Machine-learning estimates, not calculations

ML-predicted r2SCAN+rVV10 run on P6/mmm FeSn(10-10) on R-3m MgB9N(10-11) (remark: this method failed a lab check: work of separation) finished: work per unit area to separate the interface into two free surfaces = 2.21 J/m^2